crystal	space group	method	remark	result
HfSc6CrRh5	Pmmn, orthorhombic	ML-DFT-r2SCAN	-	plasma frequency ωp 2.88 eV
R-3m PtCoO2(0001) on Fm-3m DyH2(111)	-	ML-r2SCAN+rVV10	this method failed a lab check	interface separation energy 4.88 J/m2
LiThGe2	Pnma, orthorhombic	ML-DFT-r2SCAN	-	electrical resistivity at 300 K 73 μΩ-cm
amorphous Fe70Ta16Si14	-	ML-DFT-r2SCAN	a learned potential made the glass; the modulus is about 15% above a fully relaxed glass's	tensile modulus 159 GPa